Estimates, from a fitted model

Each compound, then its ML-estimated modulus of compression [GPa]
Zn3Al1.9Cr0.1Si6O18 = 151
dicalcium iron hexahydride = 62
cubic LaInCu4 (No. 216) = 94
Re0.04Mo0.96B2 = 300
MoGeO4 = 221
Sr0.5Ca0.5Ga2O4 = 91
hexagonal V0.9Mg0.1 (No. 191) = 142
Zr2.9Al0.1N4 = 214